Machine-learning estimates, not calculations

Within estimated HSE06, Si in place of one O atom beside a Ca_Hf substitution in monoclinic HfO2 (P21/c) is found to have a binding energy (positive if they attract) (Ca_Hf(-2) + Si_O(-2) → Ca_Hf–Si_O(-4)) of -0.94 eV.